a film of osmium(0001) on magnesium fluoride (100) was studied in ML-r²SCAN+rVV10 (remark: this method failed a lab check), where its work of separation (WoS) equals 0.4 J m⁻².
Within ML-r²SCAN+rVV10, Li6HfSn3Te3O17 in P1 is found to have a conduction-band effective mass of 1.0 m_e.
Within ML-r²SCAN+rVV10, Cu₆Te₅Br(101̄3) surface in P3m1 is found to have a surface energy per unit area of 0.3 J m⁻².
a-AlZrOx (Al:Zr = 81:19) was studied in ML-r²SCAN+rVV10 (remark: a learned potential made the glass), where its volumetric mass density equals 3.7 g/cm³.
Al₈Si₈Mo₇O in Pmma was studied in ML-r2SCAN meta-GGA, where its bulk modulus K equals 187 GPa.
an AlP₀.₀₆₂₅As₀.₉₃₇₅/AlSb₀.₃₇₅P₀.₆₂₅ heterostructure, coherently strained to (001)-oriented GaAs was studied in ML-HSE06 with spin–orbit coupling (remark: this method failed a lab check), where its barrier height for holes going from AlAs₀.₉₃₇₅P₀.₀₆₂₅ to AlP₀.₆₂₅Sb₀.₃₇₅ equals -0.6 eV.
SrAlB₃O₇ in P321 was studied in ML-r2SCAN meta-GGA, where its enthalpy of formation equals -2.9 eV/atom.
AgGa(101̄2) surface in P6/mmm was studied in ML-DFT-LDA, where its workfunction equals 4.5 eV.
A Hf vacancy in SrHfH₁₄C₁₂N₆ in Cc was studied in ML-HSE06 hybrid DFT (remark: further charges may be stable), where its acceptor ionization energy (0/-) equals 2.0 eV.
NpO(CO₃) in P6₃/mmc was studied in ML-r2SCAN meta-GGA, where its hole effective mass m_p* equals 20 m_e.
A P vacancy in CdLaPS in R3m was studied in ML-HSE06 hybrid DFT (remark: further charges may be stable), where its (+/0) CTL above the VBM equals 1.7 eV.
the interface between ScZn and gallium arsenide (100) was studied in ML-r²SCAN with HSE06 band edges (remark: this method failed a lab check), where its n-type barrier height equals 0.3 eV.